# Surrogate-model predictions for real and hypothetical materials

[ML-DFT (r2SCAN)] Sr6C3O2 [C2/m]: K_0 = 35.0 GPa
[ML-DFT (r2SCAN)] cesium strontium yttrium arsenide (CsSr4YAs4) [P2_1/m], at 300 K: lattice thermal conductivity κ_l in the absence of isotopic disorder = 0.83 W/mK
[ML-DFT (r2SCAN)] Ca3B3NbSi2O14 [P321]: r2SCAN electronic dielectric constant = 3.27
[ML-r2SCANh] AgBiCu23As7S32 [Cm]: ΔE_f = -0.29 eV per atom
[ML-r2SCAN+rVV10] melt-quenched amorphous In0.49Zn0.28Ga0.23O1.36 (remark: a learned potential made the glass): Young's modulus E = 105 GPa
[ML-RPBE] Ce-Ni-In compound CeNiIn4 [Cmcm], (112) surface plane: RPBE adsorption energy of H = -0.40 eV
[ML-DFT (r2SCAN)] Sc-Al-Zn-Pd compound Sc6Al6Zn2Pd [P6_3/m]: ΔE_f = -0.52 eV per atom
[an ML model of a learned potential] amorphous Si68La20Al12 oxide: mass density ρ_m = 3.13 g/cm3
[ML-r2SCAN+rVV10] La4GePS2 (111) [P2/m]: vacuum work function = 2.85 eV
[ML-DFT (r2SCAN)] Cs2Y3BO4N2 [R-3m], Va_B^× center, B-rich: formation enthalpy = 7.72 eV
[ML-r2SCAN+rVV10 with HSE06 band edges] P4_2/mnm MgF2(110) deposited on R-3m Bi2Te3(0001): valence band offset of MgF2 with respect to Bi2Te3 = -5.96 eV
[ML-DFT (r2SCAN)] Ta-Tc-Ti compound Ta6TcTi [Pm-3]: shear modulus = 75 GPa